Estimates for ideal, clean interfaces

InSe(0001) (P63/mmc) with a trigonal CaZn2P2(0001) overlayer / ML-estimated r2SCAN+rVV10 / work per unit area to separate the interface into two free surfaces: 0.5 J m-2